Neural-network predictions for materials that may not exist (not calculations)

* AlSb (110)/Cs₂O (0001) heterointerface, coincidence cell 2: ML-r2SCAN+rVV10 with HSE06 band edges valence offset (film less substrate) -0.38 eV
* Mg₂In₆P₂Rh₇ in I4/mmm: ML-DFT-r2SCAN shear modulus 52 GPa